ML-r2SCAN predicts that Rh$_{2}$OSe$_{2}$ (Immm) has a perceptual lightness L* of 76.6.
ML-r2SCAN gives La$_{2}$Ag$_{2}$Cd (Immm) a perceptual lightness L* of 81.8.
ML-r2SCAN predicts that Pd3Rh4Sb (I4/mmm) has a perceptual lightness L* of 85.9.
ML-r2SCAN gives Ta$_{3}$Cr$_{8}$Ge (P3m1) a perceptual lightness L* of 82.2.
ML-r2SCAN predicts that Ba$_{6}$InPdRh$_{3}$Au$_{2}$ (P1) has a perceptual lightness L* of 73.7.
ML-r2SCAN predicts that CoMo$_{4}$IrAu (P-1) has a perceptual lightness L* of 83.1.
ML-r2SCAN predicts that AgInAl (P3m1) has a perceptual lightness L* of 91.4.
ML-r2SCAN gives Sm$_{3}$HfZrV$_{3}$Si$_{5}$ (Pmn2$_{1}$) a perceptual lightness L* of 75.4.